Learned estimates of DFT results:

ML-r²SCAN+rVV10 run on Cu (110) with an ErAs (100) overlayer, fit 2 finished: shortest distance across = 2.39 Å
ML-r²SCAN+rVV10 run on PbS (100) with a ScRh₃ (111) overlayer finished: shortest distance across = 2.33 Å
ML-r²SCAN+rVV10 run on Pnma SrHfO3(010) on I-42d SiO2(110) finished: shortest distance across = 1.63 Å
ML-r²SCAN+rVV10 run on ZnSb₂O₆ (101) with a Sc₂O₃ (100) overlayer finished: shortest distance across = 1.91 Å
ML-r²SCAN+rVV10 run on PdCu₃ (111) with a Li₂Se (111) overlayer finished: shortest distance across = 2.43 Å
ML-r²SCAN+rVV10 run on CuInO₂ (011̄2) with a KPrS₂ (101̄1) overlayer finished: shortest distance across = 2.46 Å
ML-r²SCAN+rVV10 run on Pd₂Si (0001) with a TaO₂ (100) overlayer finished: shortest distance across = 1.80 Å
ML-r²SCAN+rVV10 run on InGaN₂ (110) [wurtzite (10-10)] with a PtS₂ (0001) overlayer finished: shortest distance across = 2.50 Å